Crystal; Space group; Theory; Photon energy at which the direct absorption coefficient reaches 10 μm⁻¹ [eV]
Na2KTiO4; P2/m; ML-r2SCAN+U shifted to the HSE06 gap; 3.99
tetragonal PtK2I2Br4; I4/mmm; ML-r2SCAN+rVV10 shifted to the HSE06 gap; 2.44
CsRb3Ag2As2; Pm; ML-r2SCAN+rVV10 shifted to the HSE06 gap; 2.39
orthorhombic PdBeGeO4; Imma; ML-r2SCAN+U shifted to the HSE06 gap; 4.05
monoclinic Be3Na4O5; C2/c; ML-r2SCAN shifted to the HSE06 gap; 6.42
SrInO2I; Cmcm; ML-r2SCAN shifted to the HSE06 gap; 4.58
triclinic Cr7Ta6O24; P-1; ML-r2SCAN+U shifted to the HSE06 gap; 1.91
orthorhombic C11H17BrO2; Imm2; ML-r2SCAN+rVV10 shifted to the HSE06 gap; 5.74
rhombohedral MnSc3O8; R-3m; ML-r2SCAN+U+rVV10 shifted to the HSE06 gap; 2.04
monoclinic SnPb2CaS4; P2/m; ML-r2SCAN+rVV10 shifted to the HSE06 gap; 1.81
triclinic U2Cs5I15; P-1; ML-r2SCAN+U+rVV10 shifted to the HSE06 gap; 1.78
monoclinic Al2YBa3O8; P2/c; ML-r2SCAN shifted to the HSE06 gap; 2.72
trigonal PtRbIO6; P312; ML-r2SCAN shifted to the HSE06 gap; 4.24
monoclinic LuLi3I6; C2; ML-r2SCAN shifted to the HSE06 gap with spin–orbit coupling; 4.67
monoclinic C10H16P2O3S4; C2/c; ML-r2SCAN+rVV10 shifted to the HSE06 gap; 4.56
monoclinic Ni2CdRb3F9; Cm; ML-r2SCAN+U shifted to the HSE06 gap; 6.88